Surrogate-model predictions

hexagonal neodymium(0001) on trigonal gallium arsenate (0001) by surrogate r2SCAN+rVV10 (remark: this method failed a lab check: work of separation) -> separation work 3.41 J m⁻²
cubic Cu<sub>3</sub>VS<sub>4</sub>(110) on rhombohedral bismuth ferrite (11-20) by surrogate r2SCAN+rVV10 -> separation work 1.06 J m⁻²
rutile-type iridium oxide (100) on orthorhombic Cs<sub>2</sub>P<sub>3</sub>(111) by surrogate r2SCAN+rVV10 (remark: this method failed a lab check: work of separation) -> separation work 1.07 J m⁻²
hexagonal chromium disilicide (10-10) on zircon-type hafnium silicate (101) by surrogate r2SCAN+rVV10 -> separation work 1.77 J m⁻²
rhombohedral copper indium oxide (01-12) on MoSi2-type OsAl<sub>2</sub>(001) by surrogate r2SCAN+rVV10 -> separation work 2.41 J m⁻²
P4132 Nb3Al2C(100) on R-3m Ge4As2Te7(0001) by surrogate r2SCAN+rVV10 (remark: this method failed a lab check: work of separation) -> separation work 1.67 J m⁻²
P-3m1 Ta2C(01-11) on P-3m1 CaMg2Sb2(10-11) by surrogate r2SCAN+rVV10 (remark: this method failed a lab check: work of separation) -> separation work 1.31 J m⁻²
Pnma CoB(210) on Fm-3m Mg2Sn(110) by surrogate r2SCAN+rVV10 (remark: this method failed a lab check: work of separation) -> separation work 2.16 J m⁻²